# Values estimated by a neural network for materials that may not exist (not calculations)

Calculations on Sr2Pd6GaSi (C2/m) with ML-DFT (r2SCAN) yield an E_form of -0.7 eV/atom. Calculations on Sc3SbS6 (C2/m) with ML-hybrid DFT (HSE06) yield an E_form of -1.6 eV/atom. Calculations on TiPt2 (P2/c) with ML-DFT (r2SCAN) yield an E_form of -1.0 eV/atom. With ML-r2SCAN+rVV10, we obtain for CH6LiN5O5 (P2_1/c) an E_form of -0.6 eV/atom.